This document contains no calculations or measurements, only machine-learned estimates of what each named method would give. Some random noise has been added.

Our ML-estimated HSE06 estimate of the interstitial trapping energy for Mo at an interstitial site added to a vacant site bordered by three Sb in substitutional positions in Si (Fd-3m) (remark: all defects neutral) is about 2.11 eV.
If ML-estimated HSE06 is used for the defect in silicon made by adding an extra Na atom between lattice sites to a cluster of three B substituted next to a vacancy, the resulting sequential binding energy (energy with which the preformed neutral cluster holds one further neutral interstitial) is 3.59 eV.
Here the interstitial-to-cluster binding energy for interstitial F trapped by the C2V cluster in silicon (remark: all defects neutral) is given by ML-estimated HSE06 as about 2.9 eV.
We consider the complex formed when B at an interstitial site joins a complex of one vacancy and three As on adjoining lattice sites in Ge (Fd-3m), for which the ML-estimated HSE06 interstitial trapping energy (energy before capture minus energy after, neutral charge states throughout) is 3.7 eV.
Result for a pair of adjacent defects in Ge comprising one Zn atom in an interstitial position and a single Ta interstitial, ML-estimated HSE06 level, neutral binding energy (referenced to the two isolated neutral defects, positive if pairing is favoured): about 1.23 eV.
